Estimates, from a fitted model

The ML-estimated ε_0 characteristic of Ca2O6SnTi is 25.

The ML-estimated ε_0 characteristic of Pnma Ba2MnFeO5 is 14.